Chapter 3 focuses on Zn0.5892Co0.3928Cr2.006Al0.004O4, with an ML-estimated volume per atom of 10.3 Å³.
cubic Cr2La (Fd-3m) (ML-estimated volume per atom: 19.18 Å³ per atom)